ML-r2SCAN gives largely disordered Cu3Cr on top of a-ZrO2, interfacial oxygen 2 nm⁻² (remark: a learned potential made the glass; this method failed a lab check) an effective metal work function of 4.31 eV.
ML-r2SCAN gives the (101) surface plane of CaTaO3 [Pnma] a work function φ of 2.78 eV.